Estimates for ideal, clean interfaces

Calculations on P4/nmm BaHfN2(001) on Fm-3m Li2Se(110) with ML-r2SCAN+rVV10 yield a work of separation of 0.73 J/m².